# Properties predicted by machine learning for real and hypothetical materials (not simulated directly)

Sr2CuAg3 (space group Fmmm) by ML-r²SCAN => density 6.15 g/cm³
Ba2Zr2ScAlAg8 (space group P2_1) by ML-r²SCAN => elastic constant (C13) 46 GPa
La2YCoSn (space group P4/mmm) by ML-r²SCAN => permittivity at 633 nm (ε1) 3.1
RbBaPO4 (space group Pnma), neutral O vacancy by ML-r²SCAN => change of the net moment by a vacancy 0.000 μB
CsNaAu2 (space group P63/m) by ML-r²SCAN shifted to the HSE06 gap+SOC => birefringence at 589 nm 0.46
Cr6NiTe2 (space group P-62m) by ML-r²SCAN => vibrational free energy (1000 K) -398 meV/atom
Nb6Ga7 (space group R-3m) by ML-r²SCAN => elastic constant (C13) 97 GPa
Rb2KCrBr6 (space group P1) by ML-r²SCAN+U+rVV10 shifted to the HSE06 gap => birefringence at 589 nm 0.0170
Er2Au3Sn (space group R-3m) by ML-r²SCAN => elastic constant (C33) 146 GPa
Mg4Ta8Ni8Mo2Pd (space group Cmmm) by ML-r²SCAN => magnetisation 0.021 T
La2Ni4PtAl3 (space group P-4m2) by ML-r²SCAN => rms Fermi velocity 4.00 ×10⁵ m/s
ZrTiMn2CuGe6 (space group P4/mmm) by ML-r²SCAN => Poisson ratio 0.230